Calculated results with some random noise added

approximate HSE06 run on Hf0.5Zr0.5O2 in hafnia's polar orthorhombic form, with Hf and Zr in alternate (001) planes, Y on Hf's site next to interstitial H finished: (+1/0) level measured from the valence band maximum = 0.66 eV
approximate HSE06 run on argutite (GeO2), oxygen vacancy finished: thermodynamic +2/0 level above the valence band = 2.25 eV
approximate HSE06 run on alpha-quartz SiO2 (P3221), extra Na atom between lattice sites as a nearest neighbour of one Al atom in place of a host Si atom (remark: the host may rearrange around Al_Si–Na_i(-2); some electrons of Al_Si–Na_i(-2) may be the host's own) finished: 0/-2 thermodynamic level (from VBM) = 7.06 eV
approximate HSE06 run on alpha-BeO, vacancy left by a missing Be atom in the first coordination shell of a single B atom replacing Be finished: -1/-3 thermodynamic level (from VBM) = 8.43 eV
approximate HSE06 run on A-La2O3, complex of the Si-on-La substitution and the O_i defect at nearest-neighbour separation finished: transition level above valence band (+1/-1) = 0.67 eV
approximate HSE06 run on cubic Sc2O3, Mg on Sc's site next to Mg on Sc's site (remark: the host may rearrange around Mg_Sc–Mg_Sc(+1)) finished: ε(+1/0) above the valence band maximum = 0.87 eV
approximate HSE06 run on α-Al2O3, nearest-neighbour pair of C occupying one Al site and a vacant Al site (remark: C_Al–v_Al(-3) may not be converged; C_Al–v_Al(-4) may not be converged) finished: transition level above valence band (-3/-4) = 7.18 eV
approximate HSE06 run on hexagonal BN, B_N substitution (remark: B_N(+1) may not be converged) finished: ε(+1/0) above the valence band maximum = 0.53 eV
approximate HSE06 run on cuprite Cu2O, complex of nitrogen in place of one oxygen atom and the copper vacancy finished: 0/-1 thermodynamic level (from VBM) = 0.84 eV
approximate HSE06 run on polar orthorhombic HfO2, N on O's site next to Y on Hf's site (remark: N_O–Y_Hf(+4) has rearranged away from the named sites; N_O–Y_Hf(+4) may not be converged) finished: +4/+2 ionization level above the VBM = 1.36 eV
approximate HSE06 run on germanium, Bi on Ge's site next to C on Ge's site finished: ε(+1/0) referenced to the valence band edge = 0.05 eV
approximate HSE06 run on wurtzite AlN, nearest-neighbour pair of Ge occupying one Al site and interstitial N finished: ε(+1/0) referenced to the valence band edge = 1.53 eV
approximate HSE06 run on 4H-SiC, nearest-neighbour pair of Ga at a site normally held by Si and O occupying one C site finished: +1/0 thermodynamic level (from VBM) = 3.07 eV
approximate HSE06 run on silicon, Al_Si-Ga_Si pair finished: energy of the -1/-2 transition above the valence band top = 1.47 eV
approximate HSE06 run on zinc-blende GaAs, O on the As sublattice as a nearest neighbour of substitutional Si on the Ga site finished: +2/0 ionization level above the VBM = 0.64 eV
approximate HSE06 run on wurtzite GaN (P63mc), single C atom replacing Ga adjacent to B on the Ga sublattice finished: +2/+1 ionization level above the VBM = 0.92 eV
approximate HSE06 run on orthorhombic Si2N2O, vacancy of O next to a vacancy of Si finished: location of ε(0/-1) above the valence band edge = 2.32 eV
approximate HSE06 run on HfSiO4 (I41/amd), Ti_Hf substitutional defect as a nearest neighbour of Al at a site normally held by Si finished: ε(0/-1) above the valence band maximum = 0.89 eV
approximate HSE06 run on litharge-type SnO, gallium on the tin site finished: ε(+1/0) referenced to the valence band edge = 0.3 eV
approximate HSE06 run on β-Si3N4, Ge on Si's site next to Ti on Si's site finished: 0/-1 thermodynamic level (from VBM) = 3.24 eV
approximate HSE06 run on rutile (TiO2), complex of an Al_Ti substitution and niobium replacing a titanium atom (remark: sensitive to the host's soft mode) finished: transition level above valence band (+1/0) = -0.04 eV
approximate HSE06 run on 2H-WS2 (P63/mmc), Mo on W's site next to a vacancy of S finished: (0/-1) level measured from the valence band maximum = 1.07 eV
approximate HSE06 run on rock-salt MgO, N at an O site paired with a missing O atom finished: location of ε(+2/+1) above the valence band edge = 0.91 eV
approximate HSE06 run on zinc-blende BAs, nearest-neighbour pair of a single Si atom replacing B and Si substituting for B finished: E(+1/0) − E_VBM = 0.73 eV